NiSb(10-10)/YScO3(001) was studied in ML-r²SCAN+rVV10 with HSE06 band edges (remark: this method failed a lab check), where its ΦBn equals 3.42 eV.
Within ML-r²SCAN+rVV10 with HSE06 band edges, Pnma NiGe(001) on F-43m ZnSe(110) (remark: this method failed a lab check) is found to have a ΦBn of 0.99 eV.
Within ML-r²SCAN+rVV10 with HSE06 band edges, Pt(110)/KNbO3(100), coincidence cell 2 (remark: this method failed a lab check) is found to have a ΦBn of 0.26 eV.
Fm-3m Cu(110) on Cmc21 Ca3Ti2O7(100) was studied in ML-r²SCAN+rVV10 with HSE06 band edges (remark: this method failed a lab check), where its ΦBn equals 0.61 eV.
VN(100)/SrAl4O7(100) was studied in ML-r²SCAN+rVV10 with HSE06 band edges (remark: this method failed a lab check), where its ΦBn equals 1.64 eV.
Within ML-r²SCAN+rVV10 with HSE06 band edges, TaSe3(10-1)/InN(10-10) (remark: this method failed a lab check) is found to have a ΦBn of -0.57 eV.
Within ML-r²SCAN+rVV10 with HSE06 band edges, TiGe2(111)/Cu3NbS4(100) (remark: this method failed a lab check) is found to have a ΦBn of 1.19 eV.
Within ML-r²SCAN+rVV10 with HSE06 band edges, ZrS(001)/SiC2N4(111) (remark: this method failed a lab check) is found to have a ΦBn of 2.25 eV.
Within ML-r²SCAN+rVV10 with HSE06 band edges, MoC(11-20)/ZnF2(100) (remark: this method failed a lab check) is found to have a ΦBn of 1.48 eV.
Within ML-r²SCAN+rVV10 with HSE06 band edges, Pm-3m NiAl(111) on R-3 MgPdF6(01-12) (remark: this method failed a lab check) is found to have a ΦBn of 0.87 eV.
Within ML-r²SCAN+rVV10 with HSE06 band edges, LaCu2(10-10)/InGaAs2(001) [zincblende (100)] (remark: this method failed a lab check) is found to have a ΦBn of 0.03 eV.
Within ML-r²SCAN+rVV10 with HSE06 band edges, Co2Si(100)/SrAl4O7(100) (remark: this method failed a lab check) is found to have a ΦBn of 1.82 eV.